Approximate values: calculated results with some random noise added.

For Sb diffusing interstitially in MgO (5+ charge state) (remark: 1 of the search's elastic bands or relaxations gave no result, which could hide a lower path; In r2SCAN another form that isn't compact lies up to 0.5 eV below the one that the barrier counts from), approximate r2SCAN gives the migration barrier in all three dimensions as 3.4 eV.
For Ni diffusing interstitially in monoclinic Ga2O3 (No. 12, β-phase, 1+ charge state, unpaired electrons: 1), approximate HSE06 gives the ΔE_m ([0 1 0] direction) as about 0.09 eV.
As for vacancy-assisted diffusion of substitutional Mg on Ga sites in GaP (4- charge state) (remark: The guest and the vacancy have formal charges of one sign, so they may repel, and be kept together only by the definition; In r2SCAN a form with the empty site further from the guest, or the host further rearranged, lies up to 0.3 eV below the lowest compact form; The r2SCAN search in 216 sites also met a path whose top is at only about 1.8 eV), the migration barrier in all three dimensions with approximate r2SCAN comes out at about 2.49 eV.
For a system consisting of Co diffusing interstitially in cubic SZn (No. 216, zinc-blende, 2+ charge state, unpaired electrons: 3), the approximate HSE06 migration barrier in all three dimensions is 0.55 eV.
What does approximate HSE06 give for the migration energy for two-dimensional diffusion in the (0 0 1) plane of Au diffusing interstitially in hexagonal S2W (No. 194, bulk 2H, 1+ charge state) (remark: r2SCAN's barrier changed by -0.10 eV from the smaller supercell to the larger, so it may not be converged in the cell's size)? about 0.06 eV.
Applied to Sb diffusing interstitially in monoclinic Al2O3 (No. 12, θ-phase, 5+ charge state), approximate r2SCAN gives the ΔE_m ([0 1 0] direction) as about 2.84 eV.
The short answer is that the approximate HSE06 migration energy for two-dimensional diffusion in the (1 0 0) plane for vacancy-assisted diffusion of substitutional Cl on O sites in monoclinic O2Zr (No. 14, monoclinic, 1+ charge state) (remark: At the highest saddle the closed shell isn't the lowest electronic state) is 2.89 eV.
When Zn migration by the interstitial mechanism in SnO2 (P42/mnm, rutile, charge +2) (remark: The lowest form's or the saddle's largest moves, in the smaller cell and then in HSE06, add up to over 0.8 Å, so HSE06's value is less sure) is treated with approximate HSE06, the ΔE_m ([0 0 1] direction) is about 0.3 eV.
Within the approximate r2SCAN approximation, the migration barrier in all three dimensions for vacancy-assisted diffusion of substitutional Ru on Ir sites in Ir takes the value about 2.37 eV.
Our approximate r2SCAN estimate of the migration energy for two-dimensional diffusion in the (0 0 1) plane for Ru diffusing interstitially in hexagonal MoS2 (No. 194, bulk 2H, neutral charge state) (remark: At the highest saddle the closed shell isn't the lowest electronic state; If the spin changes on the way, to 2 unpaired electrons, the barrier in r2SCAN could be as low as 0.87 eV; If the spin changes on the way, to 2 unpaired electrons, the barrier in HSE06 could be as low as 0.78 eV) is 0.97 eV.
